Values estimated by a neural network for materials that may not exist (not simulated directly)

Calculations on PtNi2ScO8 (space group Pmmn, No. 59) with ML-r2SCAN (remark: without LO-TO splitting) yield an ω_max(Γ) of 749 1/cm.